Estimates, from a fitted model

# ML-estimated band-gap energy [electronvolts]; ML-estimated zero-frequency dielectric constant; ML-estimated polycrystalline bulk modulus [gigapascals]
DyY₃S₆ is 2.3, 16.9, 77
La₉Ag₃Sn₄S₂₂ is 2.2, 17.4, 62
OsGe₄ (#2) is 0.34, 31.0, 136
Cs0.1Li0.9Ru4O8 is 0.19, 19.6, 191
RbPr₂AgS₄ (#63) is 2.1, 13.6, 49.4
Na₁.₉₂Li₀.₀₈O is 3.5, 8.3, 52
Cs₆Sb₇S₃I₂₁ is 1.6, 19.5, 12.0
Eu₃Ga₅Se₁₂ is 1.9, 12.0, 39.7